a-Ge27Si8Se44S21 | ML-r²SCAN+rVV10 (remark: a learned potential made the glass) | dens.: 3.60 g/cm3
junction between La0.5Bi0.5AlO3 and Ba0.5Pb0.5TiO3 on a (001) CaTiO3 substrate | an ML model of a dielectric-dependent hybrid+SOC (remark: this method failed a lab check) | valence band offset (first layer relative to the second layer): -0.87 eV
W23Rh48Ge in Pm, No. 6 | ML-DFT-PBEsol | G-modulus: 148 GPa
GeC in C2, No. 5, C-site vacancy | ML-DD-RSH-CAM (remark: further charges may be stable) | (1+/0) level relative to the valence band maximum: 1.06 eV
La3NiZn3 in Imm2, No. 44 | ML-DFT-r2SCAN | E_form: -0.30 eV per atom
a-Si7As12Sb6Te45S30 | an ML model of a learned potential | dens.: 4.43 g/cm3
Ca2Cu2Te3 in P-3m1, No. 164, (01-11) slab, from the bulk band edges | ML-DFT-r2SCAN | VBM depth below vacuum: 4.10 eV
Tl2SrPuO6 in Fm-3m, No. 225 | ML-DFT-r2SCAN | E_form: -2.10 eV per atom
InSn5Te4 in P6_3/mmc, No. 194 | ML-DFT-r2SCAN | r2SCAN plasma frequency: 3.69 eV
Sr2W3O10 in C2/m, (31-1) surface | ML-r²SCAN+U | VBM depth below vacuum: 4.76 eV
junction between GaAsSb (56.25% Sb) and InAlAs (37.5% In) on a (001) InP substrate | ML-HSE06+SOC (remark: this method failed a lab check) | conduction band offset (second layer relative to the first layer): 0.17 eV
AgZnMn4Se8 in Pn-3, No. 201 | ML-DFT-r2SCAN | G-modulus: 20.5 GPa